Machine-learning estimates for materials that may not exist

With ML-r2SCAN, we obtain for Ca2PdIn5 in Cmcm a plasma frequency of 3.64 eV.

Calculations on Pb₃Zn₃V₂TeO₁₄ in P321 with ML-r2SCAN (remark: without LO-TO splitting) yield an ω_max(Γ) of 893 1/cm.

Calculations on the (100) surface of NaCrO3Cl in P21/c with ML-r2SCAN yield a surface formation energy of 0.14 J/m².

With ML-HSE06, we obtain for K₅Ba₂Sr₃Nb₁₀O₃₀F₅ in C2/c a predicted energy band gap of 3.59 eV.

With ML-r2SCAN, we obtain for Bi2TeSe2 in R-3m a hole effective mass mp* of 0.50 mₑ.

With ML-r²SCAN+rVV10 with HSE06 band edges, we obtain for Pm-3m LiTl(110) on C2/m AlNbO4(110) (remark: this method failed a lab check) an electron Schottky barrier of 0.61 eV.

Calculations on NiAl(110) on Si-ended Ti3SiC2(0001) (312 MAX structure) with ML-r²SCAN+rVV10 (remark: this method failed a lab check) yield a work of interfacial separation per unit area of 3.09 J/m².

Calculations on a film of Sc₅Si₃ on 3C-SiC (110) with ML-r2SCAN yield a specific interfacial energy of 1.81 J/m².